crystal, space group, case, functional, result
Sc13In2, P-1, (001) surface, ML-r2SCAN, energy of nitrogen adsorption with the regularized-restored SCAN (r²SCAN) functional -3.84 eV
ZnPd3, "P63/mmc, hexagonal", (10-10) face, ML-r2SCAN, CO adsorption energy using the regularized-restored SCAN (r²SCAN) functional -1.80 eV
GaScZnO4, "R3m, rhombohedral", (11-20) face, an ML model of the study of adsorption in HSE06+D4 (starting from r2SCAN's structures), OH adsorption energy (HSE06+D4) 1.46 eV
ZnNa6Si3GeB5, "Pmm2, orthorhombic", (001) face, an ML model of the study of adsorption in HSE06+D4 (starting from r2SCAN's structures), energy of adsorption of sulfur from D4-corrected HSE06 -1.56 eV
Na2ZnGeTe4, I-42m, (001) surface, ML-r2SCAN, CH3 adsorption energy using the regularized-restored SCAN (r²SCAN) functional 1.36 eV
AgCs, "R-3m, rhombohedral", (0001) face, ML-RPBE, RPBE adsorption energy of H 0.12 eV
Ba6Ag2BiPt2Au3, P21/m, (20-1) surface, an ML model of the study of adsorption in HSE06 (starting from r2SCAN's structures), HSE06-calculated sulfur adsorption energy ΔE_S -1.93 eV
SrNi2Ge2, I4/mmm, (103) surface, "ML-BEEF-vdW, on RPBE's structures", energy of adsorption Ead of hydrogen at the BEEF-vdW level 0.05 eV
HgIr2As2, "I4/mmm, tetragonal", (103) face, ML-RPBE, RPBE adsorption energy of N 1.08 eV
ordered AlAs0.75P0.25, "P-43m, cubic", (110) face, ML-RPBE, RPBE adsorption energy of C 3.91 eV
AlCrSiNi8Mo, "P4mm, tetragonal", (001) face, ML-RPBE, RPBE adsorption energy of H -0.42 eV
HfCdAg2Se2S2, "Pc, monoclinic", (010) face, ML-RPBE, RPBE adsorption energy of O 1.41 eV
YBiSe3, "Pnma, orthorhombic", (001) face, an ML model of the study of adsorption in HSE06 (starting from r2SCAN+rVV10's structures), HSE06-calculated hydrogen adsorption energy ΔE_H 1.20 eV
FeNi2O4, Cmcm, (010) surface, an ML model of the study of adsorption in HSE06 (starting from r2SCAN's structures), HSE06-calculated hydrogen adsorption energy ΔE_H -1.56 eV
Hf3RbN4, "P-6m2, hexagonal", (0001) face, an ML model of the study of adsorption in HSE06 (starting from r2SCAN's structures), adsorption energy E_ads of OH calculated with the HSE06 hybrid functional -0.88 eV
Ni2Y, I4/mmm, (001) surface, ML-RPBE, RPBE adsorption energy of O -1.59 eV